Estimates for ideal, clean interfaces

Task: estimate the estimated r2SCAN+rVV10 result for V(111) on a Rb₂SnCl₆(111) substrate (remark: this method failed a lab check: work of separation).
Answer: work of separation 2.1 J/m²

Q: What does estimated r2SCAN+rVV10 give for Co₂FeGa(100) on a V₃Si(100) substrate?
A: The work of separation is 4.6 J/m².

Q: What does estimated r2SCAN+rVV10 give for RuAl(110) in contact with MgF₂(110) (remark: this method failed a lab check: a work of adhesion's change between two substrates)?
A: The work of separation is 0.6 J/m².

Task: estimate the estimated r2SCAN+rVV10 result for TiAlN₂(110) [rock salt (100)] on a MgGeAs₂(001) substrate (remark: this method failed a lab check: work of separation).
Answer: work of separation 1.2 J/m²

Task: estimate the estimated r2SCAN+rVV10 result for Cu₃Al(100) on a ZrSiO₄(110) substrate (remark: this method failed a lab check: work of separation).
Answer: work of separation 0.9 J/m²

Task: estimate the estimated r2SCAN+rVV10 result for LuMg(100) on a NbSi₂(101̄1) substrate.
Answer: work of separation 3.7 J/m²

Q: What does estimated r2SCAN+rVV10 give for Mo(111) on an AuSn(0001) substrate?
A: The work of separation is 3.9 J/m².

Task: estimate the estimated r2SCAN+rVV10 result for Pnma NiSi(001) on Cmce Ga(111).
Answer: work of separation 2.1 J/m²

Q: What does estimated r2SCAN+rVV10 give for TaAs(101) on a t-HfO₂(101) substrate (remark: this method failed a lab check: work of separation)?
A: The work of separation is 1.4 J/m².

Q: What does estimated r2SCAN+rVV10 give for Cu₃Al(100) on a HgCdTe₂(100) [zincblende (110)] substrate (remark: this method failed a lab check: work of separation)?
A: The work of separation is 1.1 J/m².

Task: estimate the estimated r2SCAN+rVV10 result for YbSi₂(101̄1) on a ZnSiAs₂(110) substrate (remark: this method failed a lab check: work of separation).
Answer: work of separation 1.3 J/m²

Task: estimate the estimated r2SCAN+rVV10 result for Cu₃Au(100) on a hexagonal CdSe(101̄0) substrate (remark: this method failed a lab check: work of separation).
Answer: work of separation 1.3 J/m²